Surrogate-model predictions

Q: What does surrogate HSE06 give for a Te atom occupying an O site paired with a Ti_Hf substitution in polar orthorhombic HfO2 (remark: shallow levels aren't counted)?
A: The (-1/-2) level measured from the valence band maximum is 5.16 eV.